Values estimated by a neural network for known or invented materials.

[ML-r2SCAN with HSE06 band edges] LiGeSe2 [#2], H in an interstitial position (H_i), growth conditions giving the lowest defect formation energy (remark: further charges may be stable): defect formation energy with EF halfway between the VBM and CBM = 1.22 eV
[ML-r2SCAN meta-GGA] Rh3Ni2Pt2Ge4 [#71], neutral Pt vacancy (VPt), Pt-rich chemical potentials: defect formation enthalpy ΔHf = 0.89 eV
[ML-r2SCAN+rVV10] AgBaBSe3 [#12], (001) facet: valence band maximum below the vacuum level = 5.15 eV
[ML-r2SCAN+rVV10] Sc5AsS6 [#2], at T = 300 K: lattice contribution to thermal conductivity in the isotopically pure limit = 5.9 W/m·K
[ML-r2SCAN meta-GGA] Al3Rh [#194]: formation energy = -0.60 eV atom⁻¹
[ML-r2SCAN+U] Cu2Pd3O5 [Cccm]: hole effective mass mp* = 1.86 m_0
[ML-r2SCAN+rVV10] Ba3B2N4 (barium nitridoborate) [#19]: formation energy = -1.25 eV atom⁻¹
[ML-r2SCAN meta-GGA] Ag2CdGeSe4 [I-4], neutral Ag vacancy, Ag-rich: defect formation enthalpy ΔHf = 0.55 eV
[ML-r2SCAN meta-GGA] La2Ag2O2TeSe [#99]: effective mass of electrons = 0.32 m_0
[ML-r2SCAN+U] MnGaMoO6 [#102]: modulus of rigidity = 117 GPa
[ML-r2SCAN meta-GGA] Ag3VS4 [#167]: ε∞ (r2SCAN) = 6.75
[ML-HSE06 + SOC] junction between AlSb0.125As0.875 and Ga0.1875In0.8125P grown on AlAs(001) (remark: this method failed a lab check): CBM of In0.8125Ga0.1875P relative to AlAs0.875Sb0.125 = -0.21 eV
[ML-r2SCAN+rVV10 with HSE06 band edges] Ta(110) deposited on Li3PO4(110): electron Schottky barrier = 3.61 eV
[ML-r2SCAN+rVV10] PdS2 (palladium disulfide) [#164], neutral S vacancy (VS), S-rich chemical potentials: defect formation enthalpy ΔHf = 1.35 eV
[ML-r2SCAN+rVV10] GaAlP12N22 [#6]: effective mass of electrons = 1.37 m_0
[ML-r2SCAN meta-GGA] Ga2(NH2)F5 [#5]: predicted E_gap = 4.95 eV